## K2Na3V5Fe5S15 [P21/m, monoclinic], neutral Va_Fe, Fe-rich growth conditions
ML-r2SCAN results
ΔE_f: 0.75 eV

## Na2Pt3Zn [R-3m, rhombohedral], neutral v_Pt, Pt-rich growth conditions
ML-r2SCAN results
ΔE_f: 1.71 eV